Rough figures, taken from calculations and perturbed at random

A single B atom replacing N paired with N substituting for B at nearest-neighbour distance in bulk hexagonal BN was studied in approximate HSE06, where its binding energy for all-neutral constituents equals 6.54 eV. The nearest-neighbour pair of N on the Ge sublattice and Ga at a site normally held by Ge in diamond-cubic Ge (Fd-3m) was studied in approximate HSE06, where its E_B (neutral) equals 1.97 eV. Within approximate HSE06, a Si_In substitution beside silicon substituting for indium in CuAu-I ordered InGaAs2 (P-4m2) (an ordered alloy) is found to have a binding energy evaluated at mid-gap of -0.37 eV. Ga on Al's site next to interstitial Cu in alpha-Al2O3 was studied in approximate HSE06 (remark: the host may rearrange around Ga_Al–Cu_i(-1); the host may rearrange around Cu_i(-1)), where its binding energy (positive if they attract) (Ga_Al(0) + Cu_i(-1) → Ga_Al–Cu_i(-1)) equals 1.91 eV. Ta(i) in the +5 charge state in hexagonal La2O3 was studied in approximate HSE06, where its migration enthalpy (within the (0 0 1) plane) equals 2.5 eV. The Cl_O-H_i complex in β-Ga2O3 was studied in approximate HSE06, where its pair binding energy (Cl_O(+1) + H_i(+1) + 2 e⁻ → Cl_O–H_i(0)) equals -0.48 eV. Within approximate HSE06, a nearest-neighbor pair of an O vacancy and Y in place of one Sn atom in tetragonal SnO (remark: Y_Sn–v_O(+1) has rearranged away from the named sites) is found to have a binding energy associated with Y_Sn(+1) + v_O(0) → Y_Sn–v_O(+1) of 0.49 eV. Within approximate HSE06, a magnesium atom occupying a hafnium site paired with interstitial lithium in m-HfO2 (remark: some electrons of Li_i(-1) may be the host's own) is found to have a binding energy at E_F = the conduction band's bottom of 0.68 eV. As occupying one Si site immediately neighbouring the Mg_Si substitutional defect in 4H-SiC was studied in approximate HSE06, where its binding energy evaluated at mid-gap equals 0.47 eV. Mg on Ti's site in anatase TiO2 (I41/amd) was studied in approximate HSE06 (remark: the host may rearrange around Mg_Ti(+2); the host may rearrange around Mg_Ti(+1)), where its ε(+2/+1) referenced to the valence band edge equals 0.79 eV. Within approximate HSE06, C substituting for N with a single Zr atom replacing Al as its nearest neighbour in wurtzite AlN (P63mc) (remark: C_N–Zr_Al(+4) may not be converged) is found to have a +4/+3 level, VBM-referenced of -0.13 eV. Within approximate HSE06, interstitial Sn atoms in charge state +2 in garnet Y3Al5O12 is found to have a migration barrier (in all three dimensions) of 0.74 eV. A single Al atom replacing Ga and Mg substituting for Zn side by side in crystalline InGaZnO4, with Ga and Zn ordered in rows was studied in approximate HSE06, where its charge-neutral pair binding energy equals 0.04 eV. The Sb_Sn-V_Sn pair in rutile SnO2 (P42/mnm) was studied in approximate HSE06 (remark: the host may rearrange around Sb_Sn–v_Sn(0); Sb_Sn–v_Sn can rearrange into a lower defect; v_Sn(0) can rearrange into a lower defect; the host may rearrange around v_Sn(0); v_Sn can rearrange into a lower defect), where its binding energy (positive if they attract) (between neutral defects) equals 2.34 eV. A complex of the Te-on-As substitution and a vacant Al site at nearest-neighbour separation in zinc-blende AlAs was studied in approximate HSE06 (remark: v_Al can rearrange into a lower defect), where its pair binding energy (Te_As(+1) + v_Al(-2) → Te_As–v_Al(-1)) equals 1.54 eV. Sr on Zr's site next to a vacancy of O in monoclinic ZrO2 (P21/c) was studied in approximate HSE06, where its thermodynamic -1/-2 level above the valence band equals 4.94 eV. Molybdenum migration by the vacancy mechanism in ZrN (Fm-3m) (rock-salt, on Zr's site, paired with a vacancy of Zr) was studied in approximate r2SCAN (remark: The lowest form has the vacancy as far from the guest as the definition allows, so they may repel, and be kept together only by the definition), where its long-range migration barrier (in all three dimensions) equals 3.81 eV. Within approximate r2SCAN, Si migration by the interstitial mechanism in WSe2 (P63/mmc) (bulk 2H, charge +2) is found to have a migration barrier (within the (0 0 1) plane) of 1.6 eV. Within approximate HSE06, a complex of the Sc-on-Hf substitution and C at a site normally held by O at nearest-neighbour separation in Hf0.5Zr0.5O2 in hafnia's polar orthorhombic form, with Hf and Zr in alternate (001) planes (remark: the host may rearrange around C_O–Sc_Hf(+5); C_O–Sc_Hf(+5) may not be converged; the host may rearrange around C_O–Sc_Hf(+3)) is found to have a +5/+3 level relative to the VBM of 2.73 eV. Within approximate HSE06, the V_As-H_i pair in zinc-blende GaAs (remark: v_As–H_i can rearrange into a lower defect; v_As can rearrange into a lower defect) is found to have a binding energy (positive if they attract) (Fermi level at mid-gap) of 1.62 eV. A single P atom replacing Si as a nearest neighbour of a vacant Si site in β-Si3N4 was studied in approximate HSE06 (remark: the host may rearrange around P_Si–v_Si(-1); the host may rearrange around P_Si–v_Si(-2); P_Si–v_Si can rearrange into a lower defect), where its -1/-2 transition level relative to the CBM (downward) equals 3.03 eV. Within approximate HSE06, the B_Be-B_Be complex in wurtzite BeO (remark: B_Be–B_Be(-6) has rearranged away from the named sites; some electrons of B_Be–B_Be(-6) may be the host's own; B_Be–B_Be(-6) may not be converged) is found to have a binding energy of the -6 complex of 1.62 eV. A complex of the S-on-P substitution and S occupying one P site at nearest-neighbour separation in zinc-blende GaP was studied in approximate HSE06 (remark: the host may rearrange around S_P–S_P(0)), where its +2/0 thermodynamic level (from VBM) equals 1.82 eV. Within approximate HSE06, substitutional P on the Si site and C at a site normally held by Si on neighbouring sites in zinc-blende SiGe (F-43m) (an ordered alloy) (remark: C_Si–P_Si(+1) can rearrange into a lower defect; C_Si(0) can rearrange into a lower defect; P_Si(+1) can rearrange into a lower defect) is found to have a binding energy (attraction positive) for C_Si(0) + P_Si(+1) → C_Si–P_Si(+1) of -0.53 eV.